ML-hybrid DFT (HSE06) gives CrO<sub>6</sub>RuSrY (P2) a predicted least direct gap of 1.94 eV.
ML-hybrid DFT (HSE06) predicts that Li<sub>7</sub>O<sub>30</sub>Sb<sub>5</sub>Ti<sub>7</sub> (P3) has a predicted least direct gap of 4.29 eV.
ML-r2SCAN+U predicts that O<sub>4</sub>VZr<sub>2</sub> (C2/c) has a predicted least direct gap of 1.16 eV.
ML-hybrid DFT (HSE06) gives Cl<sub>3</sub>HfRb (C2/c) a predicted least direct gap of 1.75 eV.
ML-r2SCANh gives C<sub>12</sub>H<sub>7</sub>NO<sub>3</sub> (P-1) a predicted least direct gap of 2.77 eV.
ML-r2SCAN+U gives Sr3AgHBrF3 (Imm2) a predicted least direct gap of 1.68 eV.
ML-r2SCAN+U+rVV10 gives Cu<sub>3</sub>O<sub>4</sub>Rb<sub>2</sub> (P4<sub>3</sub>32) a predicted least direct gap of 1.42 eV.
ML-r2SCAN+rVV10 gives gallium monobromide (C2/m) a predicted least direct gap of 0.80 eV.
ML-hybrid DFT (HSE06) gives KNiPaO3 (Cmcm) a predicted least direct gap of 1.98 eV.
ML-hybrid DFT (HSE06) gives Ge2TeS6 (P1) a predicted least direct gap of 2.45 eV.
ML-hybrid DFT (HSE06) predicts that CsNaSbTl (R3m) has a predicted least direct gap of 1.21 eV.
ML-DFT (r2SCAN) gives Sr2Bi2S7 (Imma) a predicted least direct gap of 0.97 eV.
ML-hybrid DFT (HSE06) gives Ge<sub>3</sub>Nd<sub>2</sub>Sm<sub>2</sub>Te<sub>12</sub> (R3) (remark: 4f levels left out) a predicted least direct gap of 1.19 eV.
ML-r2SCAN+rVV10 predicts that C<sub>10</sub>H<sub>11</sub>BeNO<sub>8</sub> (P2<sub>1</sub>) has a predicted least direct gap of 3.00 eV.
ML-hybrid DFT (HSE06) predicts that LuBiO3 (C2/c) has a predicted least direct gap of 4.27 eV.
ML-hybrid DFT (HSE06) predicts that B8H16Br4S2Te (P21/c) has a predicted least direct gap of 4.14 eV.
ML-hybrid DFT (HSE06) predicts that FrMnO<sub>8</sub>Te<sub>2</sub> (C2/m) has a predicted least direct gap of 2.90 eV.
ML-DFT (r2SCAN) predicts that AlN<sub>6</sub>Y<sub>5</sub> (C2/m) has a predicted least direct gap of 1.10 eV.
ML-hybrid DFT (HSE06) gives SVPO (C2/m) a predicted least direct gap of 3.38 eV.
ML-DFT (r2SCAN) gives Ga<sub>6</sub>K<sub>6</sub>Po<sub>12</sub>Rb<sub>10</sub>Zr<sub>3</sub> (I-4m2) a predicted least direct gap of 0.82 eV.
ML-hybrid DFT (HSE06) gives CsRbMg2Sc2O6 (P-62m) a predicted least direct gap of 5.13 eV.
ML-DFT (r2SCAN) predicts that Cr<sub>5</sub>InSe<sub>8</sub> (Cm) has a predicted least direct gap of 0.61 eV.
ML-hybrid DFT (HSE06) gives C10H14O3 (P-1) a predicted least direct gap of 4.91 eV.
ML-hybrid DFT (HSE06) predicts that Li2Cd3Si2 (R3m) has a predicted least direct gap of 0.52 eV.